A fitted model's guesses (not simulated directly).

Task: estimate the ML-HSE result for non-crystalline As$_{45}$Te$_{41}$Si$_{14}$ (remark: a learned potential made the glass).
Answer: estimated band gap E$_g$ excluding band-tail states 1.6 eV

Q: What does ML-r²SCAN give for Au$_2$Zn$_4$Ga$_5$ (space group C2/m, monoclinic)?
A: The ħω_p is 6.1 eV.

Task: estimate the ML-HSE06 with spin-orbit coupling where it matters, averaged at 300 K, over all directions result for BaSrNF (space group P4/nmm, tetragonal).
Answer: average hole effective mass (HSE06) 2.0 m₀

Q: What does ML-r²SCAN give for Rb4Al3GaB4O14 (space group P1)?
A: The estimated E$_g$ is 4.7 eV.

Q: What does ML-r2SCAN+rVV10 give for YBiSc2S6 (space group R3, #146) (at 300 K)?
A: The isotopically pure lattice thermal conductivity is 2.6 W m⁻¹ K⁻¹.

Q: What does ML-r²SCAN give for a (130) slab of Mg$_6$Rh$_5$Pd (space group Cmmm, orthorhombic)?
A: The work function is 4.0 eV.

Task: estimate the ML-r²SCAN result for InPu3Re2S8 (space group R-3m).
Answer: estimated E$_g$ 0.1 eV

Q: What does ML-r2SCAN+rVV10 with HSE06 band edges give for As$_2$Te$_3$ (100) grown on InGaO$_3$ (0001)?
A: The valence band step from the substrate to the film is 2.9 eV.